Surrogate-model predictions

Task: estimate the estimated HSE06 result for the Cd_Al substitutional defect adjacent to a single N interstitial in wurtzite AlN (remark: shallow levels aren't counted).
Answer: E(+2/+1) − E_VBM 0.94 eV

Task: estimate the ML-estimated HSE06 result for a complex of a Be atom occupying a Si site and an In atom occupying a Si site in 3C-SiC in F-43m (remark: shallow levels aren't counted).
Answer: -1/-2 level, VBM-referenced 1.05 eV

Task: estimate the ML-predicted HSE06 result for a nitrogen atom occupying an oxygen site paired with zinc in place of one hafnium atom in HfZrO4 in Pc (an ordered alloy) (remark: shallow levels aren't counted).
Answer: ε(+3/+2) − E_V 1.57 eV

Q: What does ML-estimated HSE06 give for Ti substituting for Hf directly beside Nb at a site normally held by Hf in baddeleyite-type HfO2 (remark: shallow levels aren't counted)?
A: The location of ε(+2/+1) above the valence band edge is 0.13 eV.

Q: What does surrogate HSE06 give for Sb on the Hf sublattice directly beside Ge at a site normally held by Si in HfSiO4 in I41/amd (remark: shallow levels aren't counted)?
A: The transition level above valence band (+1/-1) is 4.27 eV.

Q: What does surrogate HSE06 give for chlorine replacing a nitrogen atom next to a Hf_Ga substitution in wurtzite GaN in P63mc (remark: shallow levels aren't counted)?
A: The transition level above valence band (+3/+1) is 2.39 eV.

Q: What does surrogate HSE06 give for the nearest-neighbour pair of a single C atom replacing Ge and one S atom in place of a host Si atom in zinc-blende SiGe in F-43m (an ordered alloy) (remark: shallow levels aren't counted)?
A: The +1/0 thermodynamic level (from VBM) is 0.42 eV.

Q: What does ML-predicted HSE06 give for a complex of a Ga_Al substitution and tungsten replacing an aluminum atom in corundum (Al2O3) (remark: shallow levels aren't counted)?
A: The ε(-3/-4) − E_V is 8.08 eV.

Q: What does ML-HSE06 give for the La_In-Ti_In complex in zinc-blende InP (remark: shallow levels aren't counted)?
A: The +1/0 ionization level above the VBM is 1.06 eV.

Q: What does estimated HSE06 give for H at an interstitial site with Ca substituting for Sc as its nearest neighbour in bixbyite Sc2O3 (remark: shallow levels aren't counted)?
A: The +1/0 level, VBM-referenced is 0.41 eV.

Q: What does ML-estimated HSE06 give for the S_O substitutional defect with the S-on-O substitution as its nearest neighbour in cubic In2O3 (remark: shallow levels aren't counted)?
A: The +6/+4 ionization level above the VBM is 0.43 eV.

Q: What does ML-predicted HSE06 give for the nearest-neighbour pair of substitutional Cd on the Si site and the Ca_Si substitutional defect in alpha-quartz SiO2 in P3221 (remark: shallow levels aren't counted)?
A: The location of ε(-1/-2) above the valence band edge is 3.4 eV.

Task: estimate the estimated HSE06 result for Cl on O's site next to Zn on Zr's site in monoclinic ZrO2 (remark: shallow levels aren't counted).
Answer: +4/+3 thermodynamic level (from VBM) 0.34 eV

Task: estimate the ML-HSE06 result for a K atom at an interstitial site beside Zn in place of one Ga atom in β-Ga2O3 (remark: shallow levels aren't counted).
Answer: location of ε(+1/0) above the valence band edge 0.58 eV

Q: What does ML-predicted HSE06 give for a nearest-neighbor pair of Si replacing a La atom and substitutional Mg on the La sublattice in rhombohedral LaAlO3 in R-3c (remark: shallow levels aren't counted)?
A: The transition level above valence band (+2/+1) is 0.36 eV.